# Neural-network predictions for real and hypothetical materials

Calculations on Al₃PdCrNiZr₃ (P6̄) with ML-DFT (r2SCAN) yield an optical dielectric constant (imaginary part, 633 nm) of 26.8. Calculations on As₂RhGa (R3̄m) with ML-DFT (r2SCAN) yield an optical dielectric constant (imaginary part, 633 nm) of 21.5. With ML-DFT (r2SCAN), we obtain for MnSc₆Sb₂ (P6̄2m) an optical dielectric constant (imaginary part, 633 nm) of 13.6. Calculations on Ti₅In₂N₃ (R3̄m) with ML-DFT (r2SCAN) yield an optical dielectric constant (imaginary part, 633 nm) of 23.5.